Rough figures, taken from calculations and perturbed at random

approximate HSE06 run on low quartz (SiO2), interstitial Cu immediately neighbouring substitutional S on the O site (remark: the host may rearrange around S_O–Cu_i(-1)) finished: +1/-1 level, VBM-referenced = 5.16 eV
approximate HSE06 run on h-BN [P63/mmc], C on the N site next to a vacant B site (remark: C_N–v_B(+2) can rearrange into a lower defect; C_N–v_B can rearrange into a lower defect; v_B can rearrange into a lower defect) finished: binding energy (positive if they attract) (Fermi level at the valence band's top) = 7.61 eV
approximate HSE06 run on MgO [Fm-3m], Br migration by the interstitial mechanism, rock-salt, charge -1 finished: rate-limiting migration barrier (in all three dimensions) = 1.62 eV
approximate HSE06 run on sphalerite (ZnS), Cl on S's site next to a vacancy of S finished: binding energy evaluated at the valence band's top = -1.01 eV
approximate HSE06 run on 4H-SiC, As at a site normally held by Si and the H interstitial side by side finished: binding energy of the neutral pair = 2.51 eV
approximate HSE06 run on α-Al2O3 [R-3c], complex of substitutional calcium on the aluminum sublattice and a nitrogen atom occupying an oxygen site finished: complex binding energy with E_F at the conduction band's bottom = -1.17 eV
approximate HSE06 run on monoclinic HfO2, La on Hf's site next to interstitial H (remark: the host may rearrange around La_Hf–H_i(+2)) finished: energy of the +2/+1 transition below the conduction band bottom = 5.51 eV
approximate HSE06 run on β-Ga2O3, first-neighbour pair formed by the Cl-on-O substitution and Li occupying one Ga site finished: position of the 0/-1 level above the VBM = 0.81 eV